Estimates for ideal, clean interfaces

I41/amd YSi2(101) on Pna21 ZnGeN2(010) was studied in ML-predicted r2SCAN+rVV10 (remark: this method failed a lab check: work of separation), where its W_sep equals 2.08 J/m2. a film of NbP(103) [I41md] on In(101) [I4/mmm] was studied in ML-predicted r2SCAN+rVV10, where its W_sep equals 1.43 J/m2. Within ML-predicted r2SCAN+rVV10, a film of LaNbO4(22-1) [C2/c] on YOF(01-12) [R-3m] is found to have a W_sep of 1.7 J/m2. Within ML-predicted r2SCAN+rVV10, Cmcm Hf3AlN(010) on I41/amd ScVO4(101) (remark: this method failed a lab check: work of separation) is found to have a W_sep of 3.18 J/m2. Within ML-predicted r2SCAN+rVV10, a film of AlP(110) [F-43m] on Al2O3(100) [C2/m] is found to have a W_sep of 0.56 J/m2. Within ML-predicted r2SCAN+rVV10, a film of ThN(111) [Fm-3m] on AlAs(110) [F-43m] (remark: this method failed a lab check: work of separation) is found to have a W_sep of 2.06 J/m2. Within ML-predicted r2SCAN+rVV10, a film of La3TaO7(110) [Cmcm] on Ca2AsI(0001) [R-3m] is found to have a W_sep of 0.83 J/m2. Within ML-predicted r2SCAN+rVV10, a film of BaSnO3(110) [Pm-3m] on SrZrN2(10-14) [R-3m] is found to have a W_sep of 1.46 J/m2. Within ML-predicted r2SCAN+rVV10, Al3Sc(111)/MgB-terminated MgB2(10−14) (aluminium diboride type) (remark: this method has passed no lab check, and failed one on pairs that react) is found to have a W_sep of 2.2 J/m2. a film of Sr3As4(110) [Fdd2] on ZnS(100) [F-43m] was studied in ML-predicted r2SCAN+rVV10, where its W_sep equals 0.76 J/m2. a film of CuSbS2(001) [Pnma] on BeSe(111)A [F-43m] was studied in ML-predicted r2SCAN+rVV10, where its W_sep equals 0.63 J/m2. a film of Pt3Si(110) [C2/m] on AlP(110) [F-43m] was studied in ML-predicted r2SCAN+rVV10 (remark: this method failed a lab check: work of separation), where its W_sep equals 2.18 J/m2. a film of TaN(10-10) [P-6m2] on Ag2O(100) [Pn-3m] was studied in ML-predicted r2SCAN+rVV10 (remark: this method failed a lab check: work of separation), where its W_sep equals 1.74 J/m2. Within ML-predicted r2SCAN+rVV10, a film of CaTiO3(010) [Pnma] on MoS2(0001) [P63/mmc] is found to have a W_sep of 0.52 J/m2. Within ML-predicted r2SCAN+rVV10, a film of Pt(100) [Fm-3m] on K2PtS2(001) [Immm] (remark: this method failed a lab check: work of separation) is found to have a W_sep of 0.72 J/m2. a film of Hf3AlN(001) [Cmcm] on Ta2O5(100) [C2/c] was studied in ML-predicted r2SCAN+rVV10 (remark: this method failed a lab check: work of separation), where its W_sep equals 2.43 J/m2.